Surrogate-model predictions

When a film of Nb(110) on Sr(0001) is calculated with surrogate r²SCAN+rVV10, the work of separation per unit area is 1.79 J m-2.